Machine-learning estimates, not calculations

{"formula": "cubic VN (100) grown on cubic CoCr2O4 (100)", "xc": "ML-r²SCAN+rVV10", "remark": "this method failed a lab check: work of separation", "work of separation [J/m2]": 2.58}
{"formula": "rhombohedral La4Ti3O12 (10-14) grown on orthorhombic CaTiO3 (010)", "xc": "ML-r²SCAN+rVV10", "work of separation [J/m2]": 1.53}
{"formula": "rock salt-type TiC (110) covered by Ca (111)", "xc": "ML-r²SCAN+rVV10", "remark": "this method has passed no lab check, and failed one on pairs that react", "work of separation [J/m2]": 2.96}
{"formula": "trigonal Ti6O (0001) grown on hexagonal LaCu2 (0001)", "xc": "ML-r²SCAN+rVV10", "work of separation [J/m2]": 3.63}
{"formula": "tetragonal ZrS (001) grown on tetragonal Sr2TiO4 (001)", "xc": "ML-r²SCAN+rVV10", "remark": "this method failed a lab check: work of separation", "work of separation [J/m2]": 0.49}
{"formula": "hexagonal TaB2 (10-11) grown on hexagonal WN (10-10)", "xc": "ML-r²SCAN+rVV10", "work of separation [J/m2]": 1.8}
{"formula": "P4/nmm InBi(102) on P-31m Ta2N(10-10)", "xc": "ML-r²SCAN+rVV10", "work of separation [J/m2]": 2.04}
{"formula": "tetragonal TaP (001) grown on cubic Mo3Ge (100)", "xc": "ML-r²SCAN+rVV10", "work of separation [J/m2]": 4.86}
{"formula": "hexagonal TiSe (10-10) grown on hexagonal Ho (10-11)", "xc": "ML-r²SCAN+rVV10", "work of separation [J/m2]": 2.16}
{"formula": "cubic YB12 (111) grown on tetragonal IrO2 (101)", "xc": "ML-r²SCAN+rVV10", "work of separation [J/m2]": 4.09}
{"formula": "rutile-type SnO2 (100) covered by RuAl (110)", "xc": "ML-r²SCAN+rVV10", "remark": "this method failed a lab check: a work of adhesion's change between two substrates", "work of separation [J/m2]": 2.87}
{"formula": "tetragonal Nb5Se4 (100) grown on cubic TbN (100)", "xc": "ML-r²SCAN+rVV10", "remark": "this method failed a lab check: work of separation", "work of separation [J/m2]": 0.51}
{"formula": "TiO2 (101) (rutile type) covered by Mo (110)", "xc": "ML-r²SCAN+rVV10", "remark": "this method failed a lab check: a work of adhesion's change between two substrates", "work of separation [J/m2]": 2.5}
{"formula": "tetragonal HfO2 (001) grown on trigonal MgBe2N2 (0001)", "xc": "ML-r²SCAN+rVV10", "work of separation [J/m2]": 1.15}
{"formula": "cubic Ta (110) grown on rhombohedral CuFeO2 (01-12)", "xc": "ML-r²SCAN+rVV10", "remark": "this method failed a lab check: work of separation", "work of separation [J/m2]": 3.01}
{"formula": "I-42d CuAlTe2(110) on F-43m InAs(110)", "xc": "ML-r²SCAN+rVV10", "work of separation [J/m2]": 1.19}
{"formula": "hexagonal Os (0001) grown on tetragonal CaZnF4 (001)", "xc": "ML-r²SCAN+rVV10", "remark": "this method failed a lab check: work of separation", "work of separation [J/m2]": 0.87}
{"formula": "cubic GaN (110) grown on cubic KBr (100)", "xc": "ML-r²SCAN+rVV10", "work of separation [J/m2]": 0.66}
{"formula": "Al-terminated γ-LiAlO2-type LiAlO2 (101) covered by Ce (111)", "xc": "ML-r²SCAN+rVV10", "remark": "this method failed a lab check: a work of adhesion's change between two substrates", "work of separation [J/m2]": 2.13}
{"formula": "orthorhombic LaBO3 (101) grown on tetragonal SrO2 (001)", "xc": "ML-r²SCAN+rVV10", "work of separation [J/m2]": 0.62}
{"formula": "orthorhombic V3B4 (112) grown on tetragonal BPO4 (100)", "xc": "ML-r²SCAN+rVV10", "remark": "this method failed a lab check: work of separation", "work of separation [J/m2]": 0.79}
{"formula": "P63/mmc V2AlC(10-10) on Fd-3m LaNi2(110)", "xc": "ML-r²SCAN+rVV10", "work of separation [J/m2]": 2.62}
{"formula": "P21/c Ba2TiO4(001) on Cmce FeSi2(110)", "xc": "ML-r²SCAN+rVV10", "work of separation [J/m2]": 1.33}
{"formula": "tetragonal NbPd3 (112) grown on orthorhombic RuB2 (100)", "xc": "ML-r²SCAN+rVV10", "work of separation [J/m2]": 4.2}